Estimates from a network trained on simulations:

ML-r2SCAN+U shifted to the HSE06 gap predicts that CeB4O6(OH)2Cl (Cc) has a refractive index extrapolated to infinite wavelength of 1.65.
ML-r2SCAN shifted to the HSE06 gap gives Ba4ZrO6 (R-3c) an index of refraction for c-polarized light (589 nm) of 2.03.
ML-r2SCAN+rVV10 predicts that amorphous B66H17Ge17 at 2.399 g/cm³ (remark: a learned potential made the glass; the potential biases the coordination) has a mean coordination number of 5.6.
ML-r2SCAN+rVV10 predicts that Zn2BeO3 (Cc) has an E of 180 GPa.